* S10H17 [P-1], (011) surface: ML-r2SCAN+rVV10 surface energy 0.16 J/m²